Estimates, from a fitted model

Columns: ML-estimated resistivity [μΩ·cm]; ML-estimated Debye temperature Θ_D [K]
Sb2TePd2 47.3 190
AlCoGe 35.3 450
F-43m Lu4PdAu 88 180
Au1 Ge1 Mg1 17.5 250
Ag1 Ni3 9.1 340
Mn5Ga2Si 157 430
Ta8 W1 20.0 270
Co2 Cs1 Pt2 (I4/mmm, #139) 73 170
C1 N1 Nd3 92 290
Co1 Dy2 Ga9 Si2 36.5 310
Pr5AgRu2 153 160
R-3m Ge2Ir 47.5 250
Cs0.15Rb0.85 19.7 52
Bi1 Hf1 95 200
Cu5 Si3 12.9 420
LaVP3 138 390
C1 Ge1 Tb2 87 320
Ca$_4$Ag$_{0.474}$Au$_{0.474}$Mg 23.0 220
YbAu$_{2.7}$S$_{0.3}$ 53 160
Ga20 Ni11 Tb4 (C2/m, #12) 32.0 360
Cu2 Dy1 Zn2 19.7 250
Eu1 Ge5 132 270
As1 Ni1 O1 Y1 668 310
I4/mmm CaFe1.9Mo0.1As2 329 250